Predictions of a model fitted to DFT for possibly hypothetical materials (not first-principles results):

ML-r2SCAN+U+rVV10 run on CsTiBr3 in C2/m, no. 12 (remark: without LO-TO splitting) finished: ω_max(Γ) = 248 cm^-1
ML-r2SCAN meta-GGA run on Na4Pt2O in P4/nmm, (203) surface finished: vacuum work function = 2.41 eV
ML-r2SCAN meta-GGA run on InGaAs2(110) contacted by PdGe finished: interfacial energy γ = 0.70 J m-2
ML-r2SCAN with HSE06's shift run on amorphous Si40In38B22 oxide (remark: a learned potential made the glass; this method failed a lab check) finished: estimated Tauc band gap = 3.98 eV
ML-RPBE run on FeNb3Al2 in P4/mmm, no. 123, (110) surface finished: surface energy = 1.74 J m-2
ML-r2SCAN meta-GGA run on Zn2Ni3SeS in Pmm2, no. 25 finished: resistivity ρ at 300 K = 40.2 μΩ-cm
ML-r2SCAN meta-GGA run on NaRh2Sb in Fm-3m, no. 225, (100) surface finished: vacuum work function = 3.19 eV
ML-r2SCAN+D3 run on a-Se0.63S0.19Ge0.18 (remark: a learned potential made the glass) finished: energy of formation = -0.08 eV atom⁻¹
ML-r2SCAN+rVV10 with HSE06 band edges run on YH2(111) contact to LiAlSi(110) (remark: this method failed a lab check) finished: n-SBH = 0.04 eV
ML-r2SCAN+rVV10 run on AgScZrSe4 in P63, no. 173, neutral Se vacancy, Se-rich finished: formation enthalpy = 2.54 eV
ML-r2SCAN meta-GGA run on LiCr5Ti2O12 in Pbam, no. 55 finished: E_f = -2.67 eV atom⁻¹
ML-r2SCAN+rVV10 run on YB12(100)/cubic NbN(100) interface (remark: this method failed a lab check) finished: work of separation per unit area = 2.83 J m-2